None of the values below was calculated or measured; each is a machine-learned estimate of what the named method would yield. Some random noise has been added.

The predicted pair stabilization energy (energy saved by combining two neutral defects into a neutral complex) for the Ag_Ce substitutional defect and substitutional F on the O site on neighbouring sites in CeO2 (Fm-3m), using ML-estimated HSE06, is 3.10 eV.
For Si on the Ge sublattice located at the Ge(001)/Mg (hcp) boundary (remark: an idealized interface), the best-site segregation energy expected from ML-estimated r2SCAN is about -0.18 eV.
In the case of As at a site normally held by Si at the TaB2/SiGe(110) interface (remark: an idealized interface), the dopant segregation energy (positive if the dopant prefers the semiconductor interior to every interface site) from ML-estimated r2SCAN is -1.1 eV.
The short answer is that the ML-estimated HSE06 defect-pair binding energy (all species neutral, positive for attraction) for a defect pair in anatase TiO2 with Ca substituting for Ti next to Zr at an interstitial site is 5.3 eV.
The pairing energy (isolated neutral defects minus neutral pair, positive if bound) for Se occupying one O site immediately neighbouring interstitial Au in Sc2O3 (Ia-3), according to ML-estimated HSE06, is about 0.6 eV.
